1. MgZn₃Ni₉Pd₅ [Immm, #71]: ML-r²SCAN imaginary part of the relative permittivity at 633 nm 19
2. calcium zinc oxysulfide (CaZnOS) [Cmcm, #63]: ML-r²SCAN splitting of the top two valence bands 0.34 eV
3. Bi₂AuO₄ [Cmce, #64]: ML-r²SCAN perceptual lightness L* 50
4. ScAuZn [Pnma]: ML-r²SCAN formation energy per atom including spin-orbit coupling -0.7 eV atom⁻¹